Estimates from a network trained on simulations for known or invented materials (not first-principles results).

formula & space group & system & functional & remark & result \\
\hline
CuMg$_5$Zn$_4$ & P4/mmm, tetragonal & - & ML-r2SCAN & - & free-carrier plasma frequency 7.9 eV \\
KTaO$_3$/PbHfO$_3$ heterojunction, (001) orientation, at the in-plane lattice constant of LaScO$_3$ & - & - & an ML model of a dielectric-dependent hybrid + SOC & this method failed a lab check & electron barrier from KTaO$_3$ into PbHfO$_3$ 0.5 eV \\
Sc6Fe8N5 & Imm2 & - & ML-PBEsol & - & estimated energy gap 0.0 eV \\
BaGe$_2$O$_5$ & Pnma, orthorhombic & - & ML-r2SCANh & - & ε$_∞$ 3.0 \\
amorphous Lu62Al38 oxynitride with 19% N & - & - & ML-r2SCAN+rVV10 & a learned potential made the glass & elastic modulus 129 GPa \\
monolayer PdS2 on Sn(101) & - & - & ML-r2SCAN+rVV10 & - & work per unit area to rigidly separate the interface 0.4 J/m^2 \\
CaHf$_{0.5}$Ti$_{0.5}$O$_3$/SrHfO$_3$ heterojunction, (001) orientation, at the in-plane lattice constant of Ba$_{0.5}$Ca$_{0.5}$TiO$_3$ & - & - & an ML model of a dielectric-dependent hybrid + SOC & this method failed a lab check & hole barrier from CaHf$_{0.5}$Ti$_{0.5}$O$_3$ into SrHfO$_3$ 0.3 eV \\
As$_8$Ge$_5$Si$_8$Te$_{79}$ glass & - & - & ML-r2SCAN+D3 & a learned potential made the glass & energy of formation 0.1 eV per atom \\
Ge2Ta2O8(SO4) & Cc & - & ML-HSE06 & - & estimated energy gap 5.8 eV \\
palmierite-type Sr$_3$V$_2$O$_8$ (0001) on top of orthorhombic TlAgTe (001) & - & - & ML-r2SCAN+rVV10 & this method failed a lab check & ideal work of separation (W$_{sep}$) 0.6 J/m^2 \\
Ir & Fm-3m & dilute Mn solute & ML-r2SCAN & - & heat of solution with respect to the pure elemental solute -0.9 eV \\
Al(001) on Y2SiO5(001) (X2 oxyorthosilicate structure) & - & - & ML-r2SCAN+rVV10 & this method failed a lab check & separation work 1.0 J/m^2 \\
Ti$_3$Pt$_5$/AlGaN$_2$ (0001) metal-semiconductor junction & - & - & ML-r2SCAN with HSE06 band edges & this method failed a lab check & E$_c$ − E$_F$ at the interface 1.5 eV \\
CuRh$_2$ & Pnma, orthorhombic & (Rh_Cu + Cu_Rh) defect complex, charge: 0 & ML-r2SCAN & - & energy cost of swapping two nearby atoms 0.1 eV \\
Mn$_2$NbNi$_3$Se$_{24}$V$_6$ & P1, triclinic & - & ML-HSE06 & - & estimated energy gap 0.0 eV \\
B$_2$Co$_5$W$_4$(101) surface & P4/mbm, tetragonal & - & ML-r2SCAN & - & work function 4.6 eV \\
Ta$_{0.71}$Sr$_{0.29}$O$_{2.065}$ glass & - & - & ML-r2SCAN+rVV10 & a learned potential made the glass & elastic modulus 76 GPa \\
Sb2Mo2O11 & R-3m & - & ML-HSE06 & - & ε$_∞$ 3.5 \\
Al$_2$Ba$_3$O$_6$ & I4/mmm, tetragonal & - & ML-r2SCAN & - & formation energy from the elements -3.0 eV per atom \\
orthorhombic Pd$_3$S (110) on trigonal Se (10$\bar{1}$0) & - & - & ML-r2SCAN+rVV10 with HSE06 band edges & this method failed a lab check & E$_c$ − E$_F$ at the interface 0.9 eV \\
monolayer phosphorene/Ir (111) & - & - & ML-r2SCAN+rVV10 with HSE06 band edges & this method failed a lab check & E$_c$ − E$_F$ at the interface 0.4 eV \\
Nb3Ir4Ga & I4/mmm & (103) surface & ML-r2SCAN & - & work function 4.3 eV \\
LaPd$_6$Sn$_4$ & P$\bar{6}$m2, hexagonal & - & ML-r2SCAN & - & formation energy from the elements -0.7 eV per atom \\
AgSbSn$_4$ & Cmmm, orthorhombic & - & ML-r2SCAN & - & free-carrier plasma frequency 6.7 eV \\